We used a machine-learned model to estimate what the named method would give for every value below; these are not calculations or measurements. Some random noise has been added.

If surrogate HSE06 is used for the Cr interstitial trapped by the vacancy-centred Sb3V cluster in germanium (remark: all defects neutral), the resulting interstitial-to-cluster binding energy is about 1.7 eV.
System: the defect in silicon made by adding the C interstitial to a complex of one vacancy and two In on adjoining lattice sites (remark: all defects neutral); functional: surrogate HSE06; incremental interstitial binding energy: 4.8 eV.
Applied to the nearest-neighbour pair of the Zn_i defect and N substituting for O in BeO, surrogate HSE06 gives the pair binding strength (energy by which the neutral pair lies below its separate neutral constituents) as 6.4 eV.
When a pair of adjacent defects in monolayer MoS2 comprising substitutional Hf on the Mo site and the Al-on-Mo substitution is treated with surrogate HSE06, the defect binding energy (pair and separate parts all uncharged, positive means bound) is 0.6 eV.
Note that the surrogate r2SCAN relaxed work of separation (cost per unit area of detaching the film, with the impurity on the more favourable face) for Ag(111) in contact with rutile-type TiO2(110) across an interface containing Cl at a coverage of 1/4 ML (remark: not checked against measurements) is about 0.42 J/m2.
The entry for an interface holding O impurities at 6.4e14 cm⁻² between In(101) and Sr-ended cubic perovskite-type SrMoO3(001) (remark: not checked against measurements) records the surrogate r2SCAN relaxed separation energy per unit area as 1.2 J/m2.
With surrogate r2SCAN, the separation energy per unit area (after relaxation, impurity kept on the side that minimizes the energy) for the Mo(110)/Hf-ended SrHfO3(101) (orthorhombic perovskite structure) interface after the addition of S at 12.1 atoms per nm² (remark: not checked against measurements) is 0.35 J/m2.
System: an interstitial F atom trapped by a single SiV defect in germanium; functional: surrogate HSE06; interstitial detachment energy (cost of moving the added interstitial far from the cluster, all species neutral): 2.5 eV.
What does surrogate r2SCAN give for the relaxed interfacial work of separation of Mg(0001) deposited over H impurities at 6.4e14 cm⁻² on TiB(210) (FeB structure) (remark: not checked against measurements)? 1.52 J/m2.
Property: sequential binding energy (energy with which the preformed neutral cluster holds one further neutral interstitial); system: the complex formed when a single B interstitial joins the CV cluster in germanium; surrogate HSE06 value: 5.16 eV.
[surrogate HSE06] The incremental binding energy (separate cluster and interstitial minus the combined complex, all neutral) for Ge containing the Mn_i defect attached to a vacancy with three Zn on neighbouring lattice sites is 1.8 eV.
The surrogate HSE06 number for the association energy (energy released on pairing, with all species neutral) of a defect pair in litharge-type SnO with Ti substituting for Sn next to interstitial Ag is 0.75 eV.
